Surrogate-model predictions

surrogate r2SCAN+rVV10 run on tetragonal SrGa₄(112)/spinel ZnRh₂O₄(100) (remark: this method failed a lab check: work of separation) finished: work of separation = 3.3 J/m²
surrogate r2SCAN+rVV10 run on P2/c ScTaO4(010) on Pna21 CdP2(010) finished: work of separation = 0.62 J/m²
surrogate r2SCAN+rVV10 run on trigonal PtSe₂(0001)/cubic MgAu(110) finished: work of separation = 0.85 J/m²
surrogate r2SCAN+rVV10 run on cubic ZrN(100)/B1 CdO(100) (remark: this method failed a lab check: work of separation) finished: work of separation = 3.08 J/m²
surrogate r2SCAN+rVV10 run on hexagonal Nb₄AlC₃(0001)/hexagonal MoTe₂(0001) (remark: this method failed a lab check: work of separation) finished: work of separation = 1.71 J/m²
surrogate r2SCAN+rVV10 run on rhombohedral NiS(112̄0)/L12-ordered CuAu₃(110) finished: work of separation = 1.71 J/m²
surrogate r2SCAN+rVV10 run on hexagonal VP(101̄0)/defect chalcopyrite ZnAl₂Te₄(100) (remark: this method failed a lab check: work of separation) finished: work of separation = 0.69 J/m²
surrogate r2SCAN+rVV10 run on orthorhombic Cu₃Ge(001)/cubic PbS(100) (remark: this method failed a lab check: work of separation) finished: work of separation = 1.2 J/m²
surrogate r2SCAN+rVV10 run on cubic TmMg(100)/tetragonal Zr₅Te₄(100) finished: work of separation = 1.63 J/m²
surrogate r2SCAN+rVV10 run on tetragonal CoGa₃(111)/rhombohedral TlBiTe₂(0001) (remark: this method failed a lab check: work of separation) finished: work of separation = 0.8 J/m²
surrogate r2SCAN+rVV10 run on cubic PbS(111)/rhombohedral Sb₂Te₃(0001) finished: work of separation = 0.31 J/m²
surrogate r2SCAN+rVV10 run on hexagonal Ta₂AlC(0001)/cubic SrSe(100) (remark: this method failed a lab check: work of separation) finished: work of separation = 1.24 J/m²
surrogate r2SCAN+rVV10 run on B1 LiF(100)/orthorhombic SrSnO₃(010) finished: work of separation = 1.22 J/m²
surrogate r2SCAN+rVV10 run on B2 NdCd(110)/Mn5Si3-type Ti₅Si₃(101̄1) finished: work of separation = 2.5 J/m²
surrogate r2SCAN+rVV10 run on B1 HoAs(100)/orthorhombic Ta₅B₆(010) finished: work of separation = 2.18 J/m²
surrogate r2SCAN+rVV10 run on P4/nmm HfSiS(001) on F-43m CuI(110) (remark: this method failed a lab check: work of separation) finished: work of separation = 0.25 J/m²
surrogate r2SCAN+rVV10 run on pyrite-type PdAs₂(100)/cubic LaRh₂(100) finished: work of separation = 2.77 J/m²
surrogate r2SCAN+rVV10 run on CaCu5-type ThIr₅(101̄0)/cubic perovskite SrMnO₃(110) (remark: this method failed a lab check: work of separation) finished: work of separation = 2.8 J/m²
surrogate r2SCAN+rVV10 run on tetragonal Sr₂Nb₅O₉(001)/t-HfO₂(001) (remark: this method failed a lab check: work of separation) finished: work of separation = 1.54 J/m²
surrogate r2SCAN+rVV10 run on tetragonal SrWO₄(001)/rhombohedral LaAlO₃(011̄2) finished: work of separation = 1.16 J/m²
surrogate r2SCAN+rVV10 run on hexagonal PdTe(101̄0)/fcc Cu(111) finished: work of separation = 1.84 J/m²
surrogate r2SCAN+rVV10 run on orthorhombic IrSi(010)/orthorhombic NiSi(001) finished: work of separation = 3.3 J/m²
surrogate r2SCAN+rVV10 run on cubic BaMoO₃(110)/monoclinic Ga₄GeO₈(001) (remark: this method failed a lab check: work of separation) finished: work of separation = 1.48 J/m²
surrogate r2SCAN+rVV10 run on trigonal ZrTe₂(0001)/tetragonal InPS₄(100) (remark: this method failed a lab check: work of separation) finished: work of separation = 0.17 J/m²